# Estimates from a network trained on simulations for real and hypothetical materials (not calculations)

Formula & Method & Electron barrier [eV] \\
\hline
Au(001) on ThO2(110) (fluorite structure) & ML-r2SCAN+rVV10 with HSE06 band edges & 4.0 \\
V(110) on SnO(001) (litharge structure) & ML-r2SCAN+rVV10 with HSE06 band edges & -0.2 \\
Co(0001) on LaInO3(100) (orthorhombic perovskite structure) & ML-r2SCAN+rVV10 with HSE06 band edges & 1.4 \\
CuPd(110)/MgWO₄(010) & ML-r2SCAN+rVV10 with HSE06 band edges & 1.1 \\
Rh(001)/LiGaO₂(100) & ML-r2SCAN+rVV10 with HSE06 band edges & 2.0 \\
Nb(110)/AlPO₄(10−12) & ML-r2SCAN+rVV10 with HSE06 band edges & 2.7 \\
CoAl(110)/rutile-structured TiO₂(101) & ML-r2SCAN+rVV10 with HSE06 band edges & 0.5 \\
V(110)/β-gallia-structured Ga₂O₃(010) & ML-r2SCAN+rVV10 with HSE06 band edges & 0.4 \\